ML-r2SCAN with HSE06 band edges predicts that C-site Ga (GaC) in cubic Ca₂C (space group Fm3̄m, No. 225) (remark: further charges may be stable) has a transition level above valence band (0/-1) of 0.96 eV.
ML-PBEsol predicts that monoclinic LaSn₂Se₄ (space group P2₁, No. 4) has a phonon-limited resistivity at 300 K of 121 μΩ cm.
ML-r²SCAN gives a SrGe/3C-SiC(110) Schottky contact an interface energy of 1.99 J/m².
ML-r2SCAN+rVV10 predicts that amorphous Se50Zr50 oxide (remark: a learned potential made the glass) has a density of 4.65 g/cm³.